These calculated values have been blurred a little, so none is exact.

At the approximate r2SCAN level, the trap level Et − Ev (4−/3−) for the Si vacancy in alpha-quartz silica (remark: v_Si(-3) may not be converged; v_Si(-4) may not be converged) is 4.85 eV.
Estimated electron barrier from PbFI into PtSeS for a PtSeS/PbFI heterobilayer (approximate r2SCAN+rVV10 with HSE06 band edges): about -0.6 eV.
Evaluating the n-SBH change for Sn for Si in plane 3 (site 1, with 1 Ge and 3 Si as neighbours) at a contact of amorphous Ti0.50(Si,Ge)0.50 on Si0.5Ge0.5, sample 13 with approximate r2SCAN (Ansatz, on VASP's structure, k points: 4, spin orbit: False) gives about -0.16 eV.
For the unrelaxed work of adhesion of monolayer HfS2 on Ir(111), approximate r2SCAN+rVV10 yields 1.36 J m-2.
In approximate r2SCAN, the hole barrier from In₀.₅Al₀.₅P into In₀.₅Ga₀.₅P associated with the interface of In₀.₅Al₀.₅P grown on (001) In₀.₅Ga₀.₅P is about -0.18 eV.
The approximate r2SCAN value of the ΔE (substituting for Si in Si atomic layer 7, with respect to the main interfacial site) for boron occupying the silicon site at the interface of GaP grown on (001)-oriented silicon (2D concentration of 1.69×10¹⁴ atoms per cm²) is 0.23 eV.
Note that the approximate HSE06 binding energy Eb (energy released on pairing) for Fermi level at the conduction band minimum for a pair made of Bi on a lattice site and Te on a lattice site in silicon (Si) is about 1.0 eV.
For N migration by the vacancy mechanism in HfO2 (P21/c, monoclinic, on O's site, paired with a vacancy of O, charge -1), the energy of the highest-lying transition state in which the impurity atom moves at the approximate r2SCAN level of theory is 3.34 eV.
The short answer is that the approximate HSE06+SOC electron barrier from Al₀.₉₃₇₅Ga₀.₀₆₂₅As₀.₁₂₅Sb₀.₈₇₅ into Al₀.₀₆₂₅Ga₀.₉₃₇₅Sb for the interface of Al₀.₉₃₇₅Ga₀.₀₆₂₅As₀.₁₂₅Sb₀.₈₇₅ with Ga₀.₉₃₇₅Al₀.₀₆₂₅Sb grown on InAs₀.₈₁₂₅Sb₀.₁₈₇₅(001) is -0.6 eV.
What does approximate r2SCAN+rVV10 with HSE06 band edges give for the hole barrier from WSe₂ into MoSTe of a MoSTe/WSe₂ heterobilayer (remark: this method failed a lab check: barrier for holes)? about -0.3 eV.
Evaluating the 3D migration energy barrier Em for vacancy-assisted diffusion of substitutional Al on Zn sites in zinc sulfide (ZnS) (F4̄3m, no. 216, zinc-blende, singly negative) with approximate r2SCAN gives about 1.46 eV.
The approximate r2SCAN segregation energy from bulk Ge for sulfur occupying Ge or Si lattice sites at the interface of germanium on (001)-oriented silicon (2D concentration of 0.84×10¹⁴ atoms per cm²) is about -0.1 eV.
